ML estimates for real and hypothetical materials (not calculations):

With ML-DFT (r2SCAN), we obtain for lutetium iron germanide (LuFe$_4$Ge) [C222, #21] an unsigned degree of spin polarisation at E$_F$ of 24.6 %.
Calculations on tin chromium oxide (SnCr$_2$O$_6$) [P321, #150] with ML-DFT (r2SCAN) yield an unsigned degree of spin polarisation at E$_F$ of 100.0 %.
Calculations on intermetallic Ta$_4$OsNb$_5$ [Pm, #6] with ML-DFT (r2SCAN) yield an unsigned degree of spin polarisation at E$_F$ of 2.2 %.
With ML-DFT (r2SCAN), we obtain for vanadium chromium manganese germanide (VCrMnGe) [F$\bar{4}$3m, #216] an unsigned degree of spin polarisation at E$_F$ of 96.8 %.
With ML-DFT (r2SCAN), we obtain for ruthenium silver beryllium silicide (Ru$_4$Ag$_4$BeSi$_5$) [Cmmm, #65] an unsigned degree of spin polarisation at E$_F$ of 3.5 %.
With ML-DFT (r2SCAN), we obtain for iron platinum silicide (Fe$_3$Pt$_2$Si) [P2/m, #10] an unsigned degree of spin polarisation at E$_F$ of 37.3 %.
Calculations on Fe4Ag4B [Cm] with ML-DFT (r2SCAN) yield an unsigned degree of spin polarisation at E$_F$ of 20.6 %.
With ML-DFT (r2SCAN), we obtain for Ce$_4$Te$_2$Cl$_5$ [Immm, #71] an unsigned degree of spin polarisation at E$_F$ of 34.0 %.
Calculations on intermetallic Mo$_6$Ir$_7$ [R$\bar{3}$m, #166] with ML-DFT (r2SCAN) yield an unsigned degree of spin polarisation at E$_F$ of 2.3 %.
With ML-DFT (r2SCAN), we obtain for Ni3OsO6 [Ia-3] an unsigned degree of spin polarisation at E$_F$ of 85.3 %.
With ML-DFT (r2SCAN), we obtain for Ta3Re3Rh2Ga [P-62m] an unsigned degree of spin polarisation at E$_F$ of 2.5 %.
Calculations on CsRu4Gd3 [P21212] with ML-r²SCAN+rVV10 yield an unsigned degree of spin polarisation at E$_F$ of 12.8 %.